Approximate values from a learned model for real and hypothetical materials (not calculations):

crystal	space group	system	theory	remark	transition level ε(+/0) measured from the VBM [eV]
tetragonal MgAs₄	No. 92	S(As)	ML-r2SCAN with HSE06 band edges	further charges may be stable	0.97
monoclinic La₃YAl₃Ga₉O₂₄	No. 9	V(O)	ML-DD-RSH-CAM	further charges may be stable	4.31
scheelite-type CaSeO₄	-	Hᵢ	ML-r2SCAN with HSE06 band edges	further charges may be stable	3.46
monoclinic Sr₄Hf₃Zn₃SnO₁₅	No. 12	Sr(Hf)	ML-r2SCAN with HSE06 band edges	further charges may be stable	0.77
TiO2	P42/mnm	Nb on Ti's site	ML-hybrid DFT (HSE06)	further charges may be stable	3.14
Ga2ScN3	Imm2	N vacancy	ML-r2SCAN with HSE06 band edges	further charges may be stable	2.64
triclinic C₇H₆BrN₃O	No. 2	V(H)	ML-r2SCAN with HSE06 band edges	further charges may be stable	1.40
tetragonal Hf₂ON₂	No. 139	C(N)	ML-hybrid DFT (HSE06)	further charges may be stable	0.39
orthorhombic AlVO₄	No. 63	Vac(Al)	ML-r2SCAN with HSE06 band edges	further charges may be stable	1.07
orthorhombic Sr₂Si	No. 62	As(Si)	ML-hybrid DFT (HSE06)	further charges may be stable	0.81
B1 CdO	-	Hᵢ	ML-r2SCAN with HSE06 band edges	further charges may be stable	0.93
tetragonal Ag₂CdSiS₄	No. 121	S(Si)	ML-r2SCAN+rVV10 with HSE06 band edges	further charges may be stable	0.66
GaIn3N4	Cm	N on In's site	ML-r2SCAN with HSE06 band edges	further charges may be stable	0.97
Mg2HgCdO4	I-42m	Ce on Mg's site	ML-hybrid DFT (HSE06)	further charges may be stable	1.88
tetragonal BeCdSi₂P₄	No. 82	Cr(Cd)	ML-hybrid DFT (HSE06)	further charges may be stable	0.41
ZnDy2O4	Pnma	N on O's site	ML-r2SCAN+rVV10 with HSE06 band edges	further charges may be stable; 4f levels left out	1.13
tetragonal Sr₂CuGaO₃S	No. 129	La(Sr)	ML-r2SCAN with HSE06 band edges	further charges may be stable	2.05
SrAgPaS4	Imma	S vacancy	ML-hybrid DFT (HSE06)	further charges may be stable	1.69
orthorhombic Sr₃GaAs₃	No. 64	C(As)	ML-r2SCAN+rVV10 with HSE06 band edges	further charges may be stable	0.11
orthorhombic Cd₃SeS₂	No. 43	Mg(Cd)	ML-r2SCAN+rVV10 with HSE06 band edges	further charges may be stable	0.01
monoclinic K₂SrCd₂S₄	No. 12	V(S)	ML-DD-RSH-CAM	further charges may be stable	2.12
orthorhombic Li₅AlO₄	No. 61	C(O)	ML-r2SCAN with HSE06 band edges	further charges may be stable	2.50
orthorhombic LiGaS₂	-	Sᵢ	ML-hybrid DFT (HSE06)	further charges may be stable	0.76
Hf3OS5	P21/m	C on Hf's site	ML-r2SCAN with HSE06 band edges	further charges may be stable	0.34
cubic Rb₂PtCl₆	No. 225	Er(Pt)	ML-hybrid DFT (HSE06)	further charges may be stable; 4f levels left out	0.38
monoclinic In₇GaO₁₂	No. 15	Pt(Ga)	ML-hybrid DFT (HSE06)	further charges may be stable	2.44
cubic TiSiO₄	No. 216	Liᵢ	ML-r2SCAN with HSE06 band edges	further charges may be stable	4.55
hexagonal WMoSe₄	No. 187	Nb(Mo)	ML-r2SCAN+rVV10 with HSE06 band edges	further charges may be stable	0.01
monoclinic Zn₂Sn₂As₃P	No. 5	V(P)	ML-DD-RSH-CAM	further charges may be stable	0.45
CuVO3	R-3	Cl on O's site	ML-r2SCAN with HSE06 band edges	further charges may be stable	0.83
tetragonal DyY₂O₄Br	No. 123	Br(O)	ML-r2SCAN with HSE06 band edges	further charges may be stable; 4f levels left out	4.68
monoclinic Rb₆Si₂O₇	No. 14	Sr(Rb)	ML-hybrid DFT (HSE06)	further charges may be stable	4.78